Ag2Sc(CO3)F3 (space group Fdd2) | ML-DFT-r2SCAN | predicted band gap: 2.38 eV
Na2Si3P3 (space group C2/m), Na on the Si site (NaSi), growth conditions most conducive to defect formation | ML-r²SCAN with HSE06 band edges (remark: further charges may be stable) | formation energy with Fermi level in mid gap: 1.96 eV
InP(100)/Pt7Cu interface | ML-DFT-r2SCAN | interface energy: -0.52 J/m²
SrGe(AsO4)2 (space group P63mc) | ML-DFT-r2SCAN | mean electron mass: 0.43 m_e